Machine-learning estimates, not calculations

| compound | theory | remark | work of separation [J/m²] |
|---|---|---|---|
| hexagonal Co(10-11)/chalcopyrite AgInTe$_2$(110) | estimated r2SCAN+rVV10 | this method failed a lab check: work of separation | 1.72 |
| cubic SrHg(110)/hexagonal SrAgP(10-10) | estimated r2SCAN+rVV10 | this method failed a lab check: work of separation | 1.06 |
| tetragonal BaTiO$_3$(110)/tetragonal Ba$_2$ZnN$_2$(001) | estimated r2SCAN+rVV10 | - | 0.92 |
| hexagonal Pt$_2$B(0001)/hexagonal SrCuAs(0001) | estimated r2SCAN+rVV10 | this method failed a lab check: work of separation | 1.63 |
| tetragonal CuGaS$_2$(101)/cubic CdF$_2$(110) | estimated r2SCAN+rVV10 | - | 1.05 |
| fcc Al(110)/cubic V$_3$Sb(110) | estimated r2SCAN+rVV10 | - | 4.8 |
| CsCl-type YbIn(100)/cubic LuRh$_2$(111) | estimated r2SCAN+rVV10 | - | 3.26 |
| fcc Al(111)/anti-ThCr2Si2-type La$_2$BiO$_2$(101) | estimated r2SCAN+rVV10 | - | 1.26 |
| Pm-3n Mo3Si(110) on P4/mbm Nb3B2(100) | estimated r2SCAN+rVV10 | - | 5.22 |
| Mg(0001)/C54-structured TiSi$_2$(010) stack | estimated r2SCAN+rVV10 | this method has passed no lab check, and failed one on pairs that react | 1.74 |
| perovskite GdScO$_3$(001)/tetragonal AlInAs$_2$(100) [zincblende (110)] | estimated r2SCAN+rVV10 | - | 1.96 |
| cubic Si(110)/orthorhombic Au$_2$O$_3$(110) | estimated r2SCAN+rVV10 | - | 4.88 |
| bcc W(110)/cubic PbTe(100) | estimated r2SCAN+rVV10 | this method failed a lab check: work of separation | 2.09 |
| I4/mmm KrF2(101) on P-3m1 Sm2O2S(01-11) | estimated r2SCAN+rVV10 | - | 2.01 |
| cubic Nb$_3$Pt(100)/rhombohedral BaGeF$_6$(10-10) | estimated r2SCAN+rVV10 | this method failed a lab check: work of separation | 1.17 |
| 1T-PdTe$_2$(0001)/C49 ZrSi$_2$(021) | estimated r2SCAN+rVV10 | - | 1.11 |